Estimates for ideal, clean interfaces

| Compound | Method | Remark | Work of separation [J/m²] |
|---|---|---|---|
| cubic ScB12(100)/rock-salt LaBi(100) stack | estimated r2SCAN+rVV10 | - | 1.6 |
| Fm-3m TaC(100) on Pn-3m Cu2O(110) | estimated r2SCAN+rVV10 | this method failed a lab check: work of separation | 1.73 |
| monoclinic Ir4Si5(001)/cubic Rb2PtCl6(111) stack | estimated r2SCAN+rVV10 | this method failed a lab check: work of separation | 1.16 |
| fcc Rh(111)/hexagonal Zn(0001) stack | estimated r2SCAN+rVV10 | - | 3.93 |
| cubic YSe(100)/cubic ZnFe2O4(100) stack | estimated r2SCAN+rVV10 | this method failed a lab check: work of separation | 2.96 |
| cubic LaMg(100)/L12 NbRh3(111) stack | estimated r2SCAN+rVV10 | - | 3.3 |
| I4/mcm TlInTe2(110) on I-42d CdSiAs2(110) | estimated r2SCAN+rVV10 | - | 0.95 |
| Fm-3m HfB12(110) on Pm-3n W(100) | estimated r2SCAN+rVV10 | - | 5.49 |
| Cmcm YGe(001) on P63/mmc SrAgP(10-10) | estimated r2SCAN+rVV10 | this method failed a lab check: work of separation | 1.15 |
| delafossite PtCoO2(0001)/cubic BaMoO3(100) stack | estimated r2SCAN+rVV10 | - | 3.4 |
| Cr(110) on PdCoO2(01−12) | estimated r2SCAN+rVV10 | this method has passed no lab check, and failed one on pairs that react | 3.55 |
| half-Heusler TaRuSb(110)/orthorhombic SnS(100) stack | estimated r2SCAN+rVV10 | - | 1.26 |
| Fm-3m YB12(110) on Pm-3m Ti3AlC(110) | estimated r2SCAN+rVV10 | - | 6.04 |
| rhombohedral GaF3(01-12)/aragonite-type LaBO3(101) stack | estimated r2SCAN+rVV10 | - | 1.14 |
| Zn(0001) on MgAl2O4(001) | estimated r2SCAN+rVV10 | this method failed a lab check: a work of adhesion's change between two substrates | 0.43 |
| α-Ti3SiC2(0001)/tetragonal CuInS2(101) stack | estimated r2SCAN+rVV10 | this method failed a lab check: work of separation | 3.56 |
| fcc Pd(110)/orthorhombic SrHfO3(010) stack | estimated r2SCAN+rVV10 | this method failed a lab check: work of separation | 1.76 |
| tetragonal Nb3Si(100)/WC-type MoP(10-10) stack | estimated r2SCAN+rVV10 | - | 3.53 |
| Mg(0001) on C-terminated Ti3AlC(111) | estimated r2SCAN+rVV10 | this method has passed no lab check, and failed one on pairs that react | 2.53 |
| tetragonal NbAs(001)/trigonal Ta2C(10-10) stack | estimated r2SCAN+rVV10 | - | 5.55 |
| cubic SrHg(110)/cubic YNiBi(110) stack | estimated r2SCAN+rVV10 | this method failed a lab check: work of separation | 1.43 |
| orthorhombic Y3Ge4(001)/orthorhombic InGaN2(100) [wurtzite (11-20)] stack | estimated r2SCAN+rVV10 | this method failed a lab check: work of separation | 2.11 |
| fcc Rh(110)/orthorhombic Mo2C(101) stack | estimated r2SCAN+rVV10 | - | 5.05 |
| rhombohedral B(01-12)/tetragonal LiOH(001) stack | estimated r2SCAN+rVV10 | - | 1.26 |